Surrogate-model predictions

[ML-HSE06] wurtzite ZnO, interstitial Zn and a vacancy left by a missing O atom on neighbouring sites: fixed-charge binding energy for v_O(0) + Zn_i(+2) → v_O–Zn_i(+2) = 0.85 eV
[ML-predicted HSE06] zinc-blende GaAs, hafnium at a gallium site paired with an extra, interstitial arsenic atom: energy gain upon Hf_Ga(+1) + As_i(0) → Hf_Ga–As_i(+1) = 0.42 eV
[surrogate HSE06 hybrid DFT] α-Al2O3 in R-3c, Zr replacing Al next to an interstitial vanadium atom: Eb for EF = Ev + Eg/2 (energy released on pairing) = 0 eV
[ML-estimated HSE06] rock-salt MgO, C replacing a Mg atom next to Sb in place of one Mg atom: energy released by the reaction C_Mg(-1) + Sb_Mg(-1) → C_Mg–Sb_Mg(-2) = 2.87 eV
[ML-HSE06] α-quartz SiO2, P at an O site beside Fe substituting for Si: binding energy (positive if they attract) (Fe_Si(-1) + P_O(0) → Fe_Si–P_O(-1)) = 1.04 eV
[ML-estimated HSE06] wurtzite AlN in P63mc, complex of Si substituting for N and Ti replacing an Al atom: binding energy with pair and constituents neutral = 2.44 eV
[estimated HSE06] zinc-blende AlAs, one Ga atom in place of a host Al atom immediately neighbouring one H atom in an interstitial position: binding energy of the +1 complex = 0.13 eV
[surrogate HSE06] 2H-MoS2 in P63/mmc, Fe_i-H_i pair: binding energy evaluated at the valence band's top = -0.2 eV